Approximate values: calculated results with some random noise added.

Checked the approximate hybrid DFT (HSE06) binding energy (positive if they attract) (In_Si(-1) + v_Si(-1) → In_Si–v_Si(-2)) for a vacancy–In defect pair (VSi–InSi) in Si and got about 1.5 eV.
Our approximate hybrid DFT (HSE06) estimate of the binding energy (positive if they attract) (Ca_Y(-1) + H_i(+1) → Ca_Y–H_i(0)) for a H–Ca defect pair (H$_{i}$–Ca$_{Y}$) in cubic Y$_{2}$O$_{3}$ (Ia$\bar{3}$) is about 0.56 eV.
[approximate DFT (r2SCAN)] The binding energy (positive if they attract) (Al_Mg(+1) + N_O(+3) → Al_Mg–N_O(+4)) for a N–Al defect pair (NO–AlMg) in MgO (remark: Al_Mg–N_O(+4) may not be converged) is about -0.89 eV.
Property: binding energy (positive if they attract) (La_Al(0) + v_O(+1) → La_Al–v_O(+1)); system: La on Al's site next to a vacancy of O in alpha-Al2O3 (R-3c); approximate DFT (r2SCAN) value: 2.0 eV.
For In on Zn's site next to a vacancy of O in wurtzite ZnO (P63mc), the binding energy (positive if they attract) (In_Zn(+1) + v_O(+2) → In_Zn–v_O(+3)) at the approximate PBE0 level of theory is -1.37 eV.
Applied to a N–As defect pair (NO–AsSi) in alpha-quartz SiO$_{2}$, approximate hybrid DFT (HSE06) gives the binding energy (positive if they attract) (Fermi level at mid-gap) as about 2.55 eV.
When Nb on W's site next to a vacancy of S in 2H-WS2 (P63/mmc) is treated with approximate hybrid DFT (HSE06), the binding energy (positive if they attract) (Nb_W(-1) + v_S(0) → Nb_W–v_S(-1)) is 0.01 eV.
